Machine-learning estimates, not calculations

ML-predicted hybrid DFT (HSE06) gives Zr on Al's site next to interstitial Na in wurtzite AlN in P63mc a binding energy Eb for Zr_Al¹⁺ + Na_i¹⁺ ⇌ (Zr_Al–Na_i)²⁺ (positive if bound) of -0.4 eV. ML-estimated hybrid DFT (HSE06) gives the (H_i–Ni_i) defect complex in polar orthorhombic hafnia in Pca2_1 a binding energy Eb for H_i¹⁻ + Ni_i²⁻ ⇌ (H_i–Ni_i)³⁻ (positive if bound) of 0.36 eV. surrogate hybrid DFT (HSE06) gives a substitutional In impurity complexed with interstitial vanadium in diamond-cubic germanium a binding energy Eb for neutral defects (positive if bound) of 1.2 eV. ML-estimated hybrid DFT (HSE06) predicts that the (In_Mo–N_S) defect complex in 2H-molybdenum disulphide in P6_3/mmc has a binding energy Eb for In_Mo²⁻ + N_S¹⁻ ⇌ (In_Mo–N_S)³⁻ (positive if bound) of -0.73 eV. ML-predicted hybrid DFT (HSE06) predicts that the (B_C–Pd_C) defect complex in 4H-silicon carbide has a binding energy Eb for B_C⁰ + Pd_C¹⁺ ⇌ (B_C–Pd_C)¹⁺ (positive if bound) of 1.42 eV. estimated hybrid DFT (HSE06) gives Ba on Cd's site next to Be on Cd's site in zinc-blende CdTe in F-43m a binding energy Eb for Fermi level in the middle of the gap (positive if bound) of 0.29 eV. surrogate hybrid DFT (HSE06) predicts that the (Si_Be–Vac_O) defect complex in wurtzite beryllium oxide in P6_3mc has a binding energy Eb for Si_Be²⁻ + Vac_O¹⁻ ⇌ (Si_Be–Vac_O)³⁻ (positive if bound) of 4.43 eV. ML-hybrid DFT (HSE06) predicts that the (Al_Ca–Cl_i) defect complex in fluorite calcium fluoride has a binding energy Eb for Al_Ca¹⁺ + Cl_i⁰ ⇌ (Al_Ca–Cl_i)¹⁺ (positive if bound) of 0.65 eV. ML-estimated hybrid DFT (HSE06) predicts that the (F_i–Li_i) defect complex in low quartz (silica) has a binding energy Eb for F_i⁰ + Li_i¹⁺ ⇌ (F_i–Li_i)¹⁺ (positive if bound) of 0.21 eV. ML-hybrid DFT (HSE06) predicts that N on O's site next to W on Zr's site in monoclinic ZrO2 in P21/c has a binding energy Eb for N_O¹⁻ + W_Zr²⁺ ⇌ (N_O–W_Zr)¹⁺ (positive if bound) of 1.28 eV. estimated hybrid DFT (HSE06) gives the Cr interstitial paired with a Cu atom occupying a B lattice site in h-boron nitride in P63/mmc a binding energy Eb for Cu_B¹⁻ + Cr_i²⁺ ⇌ (Cu_B–Cr_i)¹⁺ (positive if bound) of 3.9 eV. estimated hybrid DFT (HSE06) predicts that the (Vac_Si–Na_i) defect complex in c-silicon has a binding energy Eb for neutral defects (positive if bound) of 1.45 eV.